Surrogate-model predictions for known or invented materials:

C<sub>18</sub>H<sub>24</sub>CuN<sub>12</sub>O<sub>10</sub>V<sub>2</sub> (space group #2) | ML-GW (G0W0 from r²SCAN) | predicted band gap E<sub>g</sub> 3.7 eV
amorphous Ge-Te-In (41 at.% Te and 9 at.% In, balance Ge) | ML-r²SCAN with HSE06's shift (remark: a learned potential made the glass; this method failed a lab check) | predicted Tauc optical gap 0.3 eV